# Output of a DFT surrogate for real and hypothetical materials (not calculations)

When Ni3Bi on amorphous ZrO2 with 2 O/nm² between them is calculated with ML-r2SCAN (remark: a learned potential made the glass), the work of adhesion W$_{ad}$ for rigid separation is 1.2 J m⁻². When the (001) facet of Y$_{2}$Sn$_{2}$As$_{2}$P$_{3}$H [No. 5] is calculated with ML-r2SCAN, the valence band maximum below the vacuum level is 4.4 eV.